Machine-learning estimates for materials that may not exist (not first-principles results):

1. Sr12Mn8O27 (P-1, No. 2): ML-r2SCAN+U bulk elastic modulus 125 GPa
2. Zr5TiIn4 (P4/mmm, No. 123): ML-r²SCAN bulk elastic modulus 99 GPa
3. SrCaV(PO4)2 (C2/m): ML-r2SCAN+U bulk elastic modulus 90 GPa
4. Ti2AlGaPt4 (R-3m, No. 166): ML-PBEsol bulk elastic modulus 203 GPa
5. MgZnBe2Te4 (I-4, No. 82): ML-r²SCAN bulk elastic modulus 50 GPa
6. InAl2F9 (P-3m1): ML-r2SCAN+U bulk elastic modulus 93 GPa
7. Ti10Cd3N7Cl9 (P2_1/c, No. 14): ML-r²SCAN bulk elastic modulus 46 GPa
8. RuIr6Ga (P4/mmm, No. 123): ML-r²SCAN bulk elastic modulus 332 GPa
9. Zn6Sn7O20 (P-1, No. 2): ML-r²SCAN bulk elastic modulus 163 GPa
10. RbCa7W7ReO32 (P-4, No. 81): ML-PBEsol bulk elastic modulus 67 GPa
11. Ni3PdCl6 (R3, No. 146): ML-r2SCAN+U bulk elastic modulus 47 GPa
12. Mn(NH2)2 (P4_2/nmc, No. 137): ML-r²SCAN bulk elastic modulus 27 GPa
13. U3Al3Cu2Se9 (C2/c): ML-r2SCAN+rVV10 bulk elastic modulus 64 GPa
14. B3H13C3S (P3m1, No. 156): ML-r2SCAN+rVV10 bulk elastic modulus 10 GPa
15. WCo2B4 (Immm, No. 71): ML-r²SCAN bulk elastic modulus 333 GPa
16. TiZr2W (Cmcm, No. 63): ML-r²SCAN bulk elastic modulus 124 GPa
17. Zn2ScGe (Pnma, No. 62): ML-r²SCAN bulk elastic modulus 89 GPa
18. Ta4WC4 (C2/m, No. 12): ML-r²SCAN bulk elastic modulus 301 GPa
19. Ge2MoO6 (P21/c): ML-r2SCAN+U bulk elastic modulus 225 GPa
20. YInS3 (R3m): ML-r2SCAN+rVV10 bulk elastic modulus 39 GPa
21. SrCa2TeO6 (R3, No. 146): ML-r2SCAN+U bulk elastic modulus 105 GPa
22. NbRh6Al5 (Immm, No. 71): ML-r²SCAN bulk elastic modulus 216 GPa
23. NaPd4Ge2 (C2, No. 5): ML-r²SCAN bulk elastic modulus 107 GPa
24. Ba2RuPdZn4 (Amm2): ML-r²SCAN bulk elastic modulus 48 GPa